# A fitted model's guesses for materials that may not exist

compound	method	remark	work of separation [J/m²]
TaVO₅(010) (Pnma) on SrAl₄O₇(110) (C2/c)	ML-r²SCAN+rVV10	this method failed a lab check	1.76
TaNi₃(001) (Pmmn) on Ag₂SO₄(111) (Fddd)	ML-r²SCAN+rVV10	this method failed a lab check	1.82
Ag₂SeO₄(111) (Fddd) on AlAs(100) (F4̄3m), coincidence cell 2	ML-r²SCAN+rVV10	this method failed a lab check	2.00
TbMg(110) (Pm3̄m) on Co₂MnSi(211) (Fm3̄m)	ML-r²SCAN+rVV10	this method failed a lab check	3.23
Im-3m Nb(110) on Fm-3m PbSe(100)	ML-r²SCAN+rVV10	this method failed a lab check	2.36
R-3m HgIn(01-12) on C2/c MgGeO3(110)	ML-r²SCAN+rVV10	this method failed a lab check	0.53
FeP₂(010) (Pnnm) on AlGaN₂(010) (Pmc2₁) [wurtzite (10-10)]	ML-r²SCAN+rVV10	this method failed a lab check	1.88
Hf₂S(101̄2) (P6₃/mmc) on CdGeAs₂(100) (I4̄2d)	ML-r²SCAN+rVV10	this method failed a lab check	2.86
TaB₂(101̄1) (P6/mmm) on VRh₃(100) (Pm3̄m)	ML-r²SCAN+rVV10	this method failed a lab check	4.58
BaZrO₃(100) (Pm3̄m) on Sb₂Se₃(100) (Pnma)	ML-r²SCAN+rVV10	this method failed a lab check	0.41
Li(111) (Im3̄m) on VH₂(110) (Fm3̄m), coincidence cell 3	ML-r²SCAN+rVV10	this method failed a lab check	1.96
Mo(100) (Im3̄m) on Bi₂O₂Se(112) (I4/mmm)	ML-r²SCAN+rVV10	this method failed a lab check	2.63
ZnS(100) (F4̄3m) on LiZnN(110) (F4̄3m)	ML-r²SCAN+rVV10	this method failed a lab check	1.35
La(0001) (P6₃/mmc) on Ga₇Te₁₀(011̄2) (R32)	ML-r²SCAN+rVV10	this method failed a lab check	2.18
MgF₂(110) (P4₂/mnm) on In₂Se₃(101̄0) (P6₁)	ML-r²SCAN+rVV10	this method failed a lab check	0.37
MgB₉N(0001) (R3̄m) on LaN(100) (Fm3̄m)	ML-r²SCAN+rVV10	this method failed a lab check	1.94